Properties predicted by machine learning for possibly hypothetical materials.

Crystal	Method	Remark	Result
GaAs$_{1-x}$P$_x$ (x = 0.875)/AlAs$_{1-x}$P$_x$ (x = 0.125) heterojunction, pseudomorphic on GaP(001)	ML-HSE06 + SOC	this method failed a lab check	conduction-band edge of AlAs$_{0.875}$P$_{0.125}$ above that of GaAs$_{0.125}$P$_{0.875}$ -0.55 eV
In$_{0.1875}$Ga$_{0.8125}$As$_{0.75}$P$_{0.25}$/GaAs heterojunction, pseudomorphic on AlAs$_{0.25}$P$_{0.75}$(001)	ML-HSE06 + SOC	this method failed a lab check	conduction-band edge of GaAs above that of In$_{0.1875}$Ga$_{0.8125}$As$_{0.75}$P$_{0.25}$ 0.08 eV
InAs$_{1-x}$Sb$_x$ (x = 0.0625)/In$_{0.9375}$Al$_{0.0625}$As$_{0.6875}$Sb$_{0.3125}$ heterojunction, pseudomorphic on In$_{0.0625}$Al$_{0.9375}$Sb(001)	ML-HSE06 + SOC	this method failed a lab check	conduction-band edge of In$_{0.9375}$Al$_{0.0625}$As$_{0.6875}$Sb$_{0.3125}$ above that of InAs$_{0.9375}$Sb$_{0.0625}$ 0.19 eV
ZnSe/Al$_{0.75}$Ga$_{0.25}$As$_{0.75}$P$_{0.25}$ heterojunction, pseudomorphic on InP(001)	ML-HSE06 + SOC	this method failed a lab check	conduction-band edge of Al$_{0.75}$Ga$_{0.25}$As$_{0.75}$P$_{0.25}$ above that of ZnSe 0.09 eV